Crystal, Symmetry, System, Theory, Work function [eV]
hexagonal Au2Sb3, "P63/mmc, no. 194", (10-13)-oriented surface, ML-r²SCAN, 4.54